Machine-learning estimates, not calculations

| Compound | Theory | Remark | Result |
|---|---|---|---|
| tetragonal CuAu(110) grown on cubic HoAs(100) | ML-estimated r2SCAN+rVV10 | - | interface separation energy 1.73 J/m^2 |
| orthorhombic BaCeO3(001) grown on cubic AlSb(110) | ML-estimated r2SCAN+rVV10 | - | interface separation energy 1.61 J/m^2 |
| P41212 Ti5Si4(101) on P3121 BiPO4(10-10) | ML-estimated r2SCAN+rVV10 | this method failed a lab check: work of separation | interface separation energy 1.81 J/m^2 |
| K(110) coating on NbC(110) (rock salt type) | ML-estimated r2SCAN+rVV10 | this method has passed no lab check, and failed one on pairs that react | work of interfacial separation per unit area 1.15 J/m^2 |
| Im-3m Na(111) on Pm-3m YB6(110) | ML-estimated r2SCAN+rVV10 | - | interface separation energy 1.81 J/m^2 |
| Fm-3m ErSb(100) on Fm-3m GeTe(110) | ML-estimated r2SCAN+rVV10 | this method failed a lab check: work of separation | interface separation energy 0.62 J/m^2 |
| Tl(0001) coating on Ta2C(01−12) (anti-CdI2 type) | ML-estimated r2SCAN+rVV10 | this method has passed no lab check, and failed one on pairs that react | work of interfacial separation per unit area 2.09 J/m^2 |
| Pnnm CrB4(101) on Fd-3m C(100) | ML-estimated r2SCAN+rVV10 | this method failed a lab check: work of separation | interface separation energy 5.77 J/m^2 |
| orthorhombic Nb2C(100) grown on cubic LaTe(100) | ML-estimated r2SCAN+rVV10 | - | interface separation energy 1.88 J/m^2 |
| cubic ZrRu(110) grown on tetragonal Ca4As2O(101) | ML-estimated r2SCAN+rVV10 | this method failed a lab check: work of separation | interface separation energy 1.71 J/m^2 |
| cubic NbIr3(100) grown on cubic YPt2(110) | ML-estimated r2SCAN+rVV10 | - | interface separation energy 4.16 J/m^2 |
| hexagonal Hf(10-10) grown on orthorhombic Ca2Sn(001) | ML-estimated r2SCAN+rVV10 | this method failed a lab check: work of separation | interface separation energy 1.77 J/m^2 |
| P2/c LuTaO4(010) on R-3m BaNiF6(10-10) | ML-estimated r2SCAN+rVV10 | - | interface separation energy 0.69 J/m^2 |
| Pm-3m TiRe(111) on Fm-3m SrCl2(111) | ML-estimated r2SCAN+rVV10 | this method failed a lab check: work of separation | interface separation energy 0.73 J/m^2 |
| monoclinic SrBiO3(010) grown on tetragonal CdSnAs2(110) | ML-estimated r2SCAN+rVV10 | - | interface separation energy 1.54 J/m^2 |
| tetragonal NbAs(103) grown on monoclinic Cu6Sn5(001) | ML-estimated r2SCAN+rVV10 | - | interface separation energy 1.73 J/m^2 |
| cubic Nb(110) grown on hexagonal InN(0001)B | ML-estimated r2SCAN+rVV10 | this method failed a lab check: work of separation | interface separation energy 4.72 J/m^2 |
| Im-3m Ta(110) on Imma BaAg2(121) | ML-estimated r2SCAN+rVV10 | - | interface separation energy 2.02 J/m^2 |
| rhombohedral LiPb(11-20) grown on orthorhombic Mg2SiO4(100) | ML-estimated r2SCAN+rVV10 | this method failed a lab check: work of separation | interface separation energy 1.12 J/m^2 |
| orthorhombic Ru5Si3(010) grown on cubic Fe(110) | ML-estimated r2SCAN+rVV10 | - | interface separation energy 4.31 J/m^2 |
| monoclinic SrBiO3(010) grown on cubic ZnAl2O4(110) | ML-estimated r2SCAN+rVV10 | - | interface separation energy 2.6 J/m^2 |
| Pmmn Cu3Al(021) on I4/mcm Hf2Ge(101) | ML-estimated r2SCAN+rVV10 | - | interface separation energy 3.26 J/m^2 |
| P-62m Pt2Ge(10-10) on P63/mmc Ru(0001) | ML-estimated r2SCAN+rVV10 | - | interface separation energy 3.85 J/m^2 |
| tetragonal PaAs2(001) grown on rhombohedral LaCuO2(01-12) | ML-estimated r2SCAN+rVV10 | this method failed a lab check: work of separation | interface separation energy 1.53 J/m^2 |
| Fm-3m CaTe(100) on Fm-3m Cs2TeCl6(100) | ML-estimated r2SCAN+rVV10 | - | interface separation energy 0.17 J/m^2 |
| TiSi2(001) [Cmcm] grown on orthorhombic Mo2C(111) | ML-estimated r2SCAN+rVV10 | - | interface separation energy 3.98 J/m^2 |
| Fe(110) on Mo-ended MoB2(0001) (rhombohedral MoB2 structure) | ML-estimated r2SCAN+rVV10 | this method has passed no lab check, and failed one on pairs that react | work of interfacial separation per unit area 5.14 J/m^2 |
| orthorhombic RuB2(001) grown on cubic LiF(100) | ML-estimated r2SCAN+rVV10 | this method failed a lab check: work of separation | interface separation energy 0.97 J/m^2 |
| cubic Pt(110) grown on monoclinic MoO2(10-1) | ML-estimated r2SCAN+rVV10 | - | interface separation energy 2.14 J/m^2 |
| I4/mmm TiAl3(001) on Pm-3m TaIr3(100) | ML-estimated r2SCAN+rVV10 | - | interface separation energy 6.55 J/m^2 |
| cubic V(110) grown on cubic LuIr2(110) | ML-estimated r2SCAN+rVV10 | - | interface separation energy 5.43 J/m^2 |
| CoAl(110) coating on TiO2(001) (brookite structure) | ML-estimated r2SCAN+rVV10 | this method failed a lab check: a work of adhesion's change between two substrates | work of interfacial separation per unit area 1.48 J/m^2 |